Estimated by a model fitted to DFT

estimated hybrid DFT (HSE06) predicts that the iodine-tin pair (IO–SnHf) in monoclinic hafnia [#14] (remark: shallow levels aren't counted) has a (-1/-3) defect level above the top of the valence band of 5.4 eV. ML-estimated hybrid DFT (HSE06) gives S on O's site next to interstitial O in HfZrO4 [Pc] (an ordered alloy) a binding energy (S_O[+6] + O_i[0] → (S_O-O_i)[+6], energy cost of separating the pair) of 2.77 eV. ML-hybrid DFT (HSE06) predicts that the antimony-vacancy pair (SbGa–VGa) in wurtzite gallium(III) nitride [#186] has a binding energy (Sb_Ga[+2] + V_Ga[-1] → (Sb_Ga-V_Ga)[+1], energy cost of separating the pair) of 1.54 eV. ML-hybrid DFT (HSE06) gives the germanium-niobium pair (GeGa–NbGa) in zinc-blende gallium(III) arsenide [#216] a binding energy (Ge_Ga[+1] + Nb_Ga[+2] → (Ge_Ga-Nb_Ga)[+3], energy cost of separating the pair) of -0.57 eV. ML-estimated hybrid DFT (HSE06) gives vacancy-assisted diffusion of substitutional tin on silicon sites in diamond-cubic silicon [#227] (q = -2) a migration barrier of 1.63 eV. ML-estimated DFT (r2SCAN) gives vacancy-assisted diffusion of substitutional beryllium on germanium sites in rutile germania [#136] (q = -6) a migration barrier of 2.21 eV. ML-estimated hybrid DFT (HSE06) gives the tantalum-cobalt pair (Ta_In–Co_i) in c-indium(III) oxide (remark: shallow levels aren't counted) a (+3/+2) defect level above the top of the valence band of 2.41 eV. ML-DFT (r2SCAN) gives interstitial vanadium diffusion in monoclinic zirconium dioxide [#14] (q = 0) a migration barrier of 2.62 eV. surrogate hybrid DFT (HSE06) predicts that the beryllium-oxygen pair (Be_Al–O_i) in α-aluminum oxide [#167] (remark: shallow levels aren't counted) has a (+2/+1) defect level above the top of the valence band of 0.5 eV. ML-estimated hybrid DFT (HSE06) predicts that the chromium-nickel pair (Cr_i–Ni_i) in zinc-blende Si0.5Ge0.5 (an ordered alloy) has a binding energy (neutral pair from neutral constituents, energy cost of separating the pair) of 0.42 eV. estimated hybrid DFT (HSE06) gives Si migration by the vacancy mechanism in GaSb [F-43m] (zinc-blende, on Ga's site, paired with a vacancy of Ga, charge -2) a migration barrier of 1.95 eV. ML-hybrid DFT (HSE06) predicts that the carbon-potassium pair (C_Al–K_i) in wurtzite aluminum nitride [#186] has a binding energy (C_Al[-2] + K_i[+1] → (C_Al-K_i)[-1], energy cost of separating the pair) of 2.61 eV. ML-estimated hybrid DFT (HSE06) gives the aluminum-tantalum pair (AlSi–TaSi) in 4H-silicon carbide [#186] a binding energy (neutral pair from neutral constituents, energy cost of separating the pair) of 2.74 eV. ML-estimated DFT (r2SCAN) gives Zn_i diffusion in diamond-cubic carbon [#227] (q = 0) a migration barrier of 3.07 eV. ML-predicted DFT (r2SCAN) predicts that Mo_i diffusion in diamond-cubic germanium [#227] (q = +3) has a migration barrier of 1.39 eV. surrogate hybrid DFT (HSE06) predicts that C_i diffusion in zinc-blende ZnSe [#216] (q = 0) has a migration barrier of 1.21 eV. ML-hybrid DFT (HSE06) gives the magnesium-silicon pair (MgTi–SiO) in anatase (titania) (remark: shallow levels aren't counted) a (-2/-3) defect level above the top of the valence band of 3.47 eV. estimated hybrid DFT (HSE06) predicts that the phosphorus-manganese pair (P_Se–Mn_i) in 2H-tungsten diselenide (remark: shallow levels aren't counted) has a (+1/0) defect level above the top of the valence band of 1.21 eV. ML-estimated hybrid DFT (HSE06) predicts that La on Sn's site next to interstitial Fe in rutile SnO2 [P42/mnm] (remark: shallow levels aren't counted) has a (+1/0) defect level above the top of the valence band of 2.35 eV. estimated hybrid DFT (HSE06) predicts that the carbon-phosphorus pair (CSi–PO) in α-quartz silicon dioxide [#154] has a binding energy (C_Si[+1] + P_O[+1] → (C_Si-P_O)[+2], energy cost of separating the pair) of 3.55 eV. ML-predicted hybrid DFT (HSE06) gives W_i diffusion in zinc-blende ZnTe [#216] (q = 0) a migration barrier of 1.15 eV.